Approximate values from a learned model for known or invented materials (not first-principles results).

NiAl (110) (Pm-3m)/PbS (100) (Fm-3m)
functional: ML-r2SCAN+rVV10 with HSE06 band edges
remark: this method failed a lab check
Schottky barrier height for electrons: -0.10 eV

Pm-3m YZn(100) on I-42d AgAlSe2(110)
functional: ML-r2SCAN+rVV10 with HSE06 band edges
remark: this method failed a lab check
Schottky barrier height for electrons: 0.35 eV

Mo (110) (Im-3m)/CaF2 (110) (P42/mnm)
functional: ML-r2SCAN+rVV10 with HSE06 band edges
remark: this method failed a lab check
Schottky barrier height for electrons: 2.79 eV

Zr5Ge3 (0001) (P63/mcm)/Ba3In2O6 (001) (I4/mmm)
functional: ML-r2SCAN+rVV10 with HSE06 band edges
remark: this method failed a lab check
Schottky barrier height for electrons: -0.42 eV

V3Sb (100) (Pm-3n)/CaIn2P2 (10-10) (P63/mmc)
functional: ML-r2SCAN+rVV10 with HSE06 band edges
remark: this method failed a lab check
Schottky barrier height for electrons: 1.27 eV

ScPd3 (100) (Pm-3m)/AlInN2 (100) (Pmc21) [wurtzite (11-20)]
functional: ML-r2SCAN+rVV10 with HSE06 band edges
remark: this method failed a lab check
Schottky barrier height for electrons: 0.77 eV

LiPd (0001) (P-6m2)/Pr2O2S (01-11) (P-3m1)
functional: ML-r2SCAN+rVV10 with HSE06 band edges
remark: this method failed a lab check; 4f levels left out
Schottky barrier height for electrons: 1.21 eV

Pd3B (001) (Pnma)/CaSe (100) (Fm-3m)
functional: ML-r2SCAN+rVV10 with HSE06 band edges
remark: this method failed a lab check
Schottky barrier height for electrons: 1.17 eV

I41/amd Mo2N(100) on P42/nmc HfO2(100), fit 4
functional: ML-r2SCAN+rVV10 with HSE06 band edges
remark: this method failed a lab check
Schottky barrier height for electrons: 2.12 eV

Ca (111) (Fm-3m)/CaIn2P2 (10-10) (P63/mmc)
functional: ML-r2SCAN+rVV10 with HSE06 band edges
remark: this method failed a lab check
Schottky barrier height for electrons: 1.13 eV

In (001) (I4/mmm)/Ba3Nb2O8 (01-12) (R-3m)
functional: ML-r2SCAN+rVV10 with HSE06 band edges
remark: this method failed a lab check
Schottky barrier height for electrons: 1.95 eV

I41md NbP(001) on Fd-3m ZnGa2O4(100)
functional: ML-r2SCAN+rVV10 with HSE06 band edges
remark: this method failed a lab check
Schottky barrier height for electrons: 0.69 eV

Mo3Ga (100) (Pm-3n)/PbTiO3 (100) (P4mm)
functional: ML-r2SCAN+rVV10 with HSE06 band edges
remark: this method failed a lab check
Schottky barrier height for electrons: 0.47 eV

Fm-3m Al(100) on F-43m TiPtGe(100)
functional: ML-r2SCAN+rVV10 with HSE06 band edges
remark: this method failed a lab check
Schottky barrier height for electrons: 0.90 eV

TiN (100) (Fm-3m)/Sr3P4 (010) (Fdd2)
functional: ML-r2SCAN+rVV10 with HSE06 band edges
remark: this method failed a lab check
Schottky barrier height for electrons: 0.36 eV

Cu (111) (Fm-3m)/ScTaO4 (110) (P2/c), coincidence cell 2
functional: ML-r2SCAN+rVV10 with HSE06 band edges
remark: this method failed a lab check
Schottky barrier height for electrons: 1.90 eV

Ni2Ge (100) (Pnma)/ZnS (110) (F-43m), coincidence cell 3
functional: ML-r2SCAN+rVV10 with HSE06 band edges
remark: this method failed a lab check
Schottky barrier height for electrons: 1.57 eV

Im-3m W(110) on I-42d CuBS2(110)
functional: ML-r2SCAN+rVV10 with HSE06 band edges
remark: this method failed a lab check
Schottky barrier height for electrons: 1.15 eV

YCu5 (11-21) (P6/mmm)/NdAlO3 (11-20) (R-3c)
functional: ML-r2SCAN+rVV10 with HSE06 band edges
remark: this method failed a lab check; 4f levels left out
Schottky barrier height for electrons: 1.54 eV

CuAl (10-1) (C2/m)/ZrO2 (101) (P42/nmc), coincidence cell 3
functional: ML-r2SCAN+rVV10 with HSE06 band edges
remark: this method failed a lab check
Schottky barrier height for electrons: 1.08 eV

Ag (110) (Fm-3m)/Ba4Sb2O (001) (I4/mmm)
functional: ML-r2SCAN+rVV10 with HSE06 band edges
remark: this method failed a lab check
Schottky barrier height for electrons: 0.19 eV

R32 Ni3S2(01-12) on I41/a SrWO4(001), fit 4
functional: ML-r2SCAN+rVV10 with HSE06 band edges
remark: this method failed a lab check
Schottky barrier height for electrons: 1.76 eV

Ti (0001) (P63/mmc)/Sb2Se3 (101) (Pnma), coincidence cell 4
functional: ML-r2SCAN+rVV10 with HSE06 band edges
remark: this method failed a lab check
Schottky barrier height for electrons: 0.62 eV

Fm-3m Pb(100) on P-31m CaSb2O6(10-12), fit 2
functional: ML-r2SCAN+rVV10 with HSE06 band edges
remark: this method failed a lab check
Schottky barrier height for electrons: 0.83 eV